Estimates, from a fitted model

Columns: ML-estimated formation enthalpy [eV/atom]; ML-estimated highest phonon frequency [cm⁻¹]; ML-estimated hardness [GPa]
TiCl5 is -1.56 497 0.92
S10Pb3 is -0.29 491 1.14
PtAs is -0.43 222 4.35
tetragonal Zn2Na3F7 [I4/mmm, no. 139] is -2.82 514 1.79
Te2As2O9 is -1.29 896 4.53
K2RbClO is -1.67 286 0.89
ZnRbCl3 is -1.84 313 0.64
GaH3 is 0.17 2539 1.77
CoCl3 is -0.87 382 1.76
Ag6Rh2S3O15 is -1.00 1139 2.58
NbAl1.19Cu0.81 is -0.40 422 9.6
PtPd8 is -0.03 219 0.75
Na4CO4 is -1.87 1396 1.82
MoCu2O5 is -1.39 958 4.41
Co3Gd is -0.20 280 4.62
CuAs0.9P0.1O5.5H4 is -1.17 2946 2.91
Zr0.75Y0.25O1.91 is -3.83 764 11.5
Cs2C2O5 is -1.84 1619 1.41
IrSeO5 is -0.72 945 5.4
orthorhombic YDyO3 [Pnma, no. 62] is -3.90 627 7.4
MoYbN3 is -0.90 871 11.2
Ce2ZrO6 is -3.78 578 8.9
VTe3 is -0.31 270 1.59
orthorhombic Mo7Ge3 [Pnma, no. 62] is -0.17 315 9.5
CrZnO4 is -1.72 950 5.6
Sb3C is 0.31 578 3.43
CoAl2S4 is -1.15 475 5.01
tetragonal HoSCl [P4/nmm, no. 129] is -2.47 317 2.17
Mo0.52Pt2.48 is -0.17 188 2.53
Cu8Si3W3Au6 is -0.01 339 5.0
RhAgTl is 0.01 200 2.67
Co3F is -0.69 348 3.36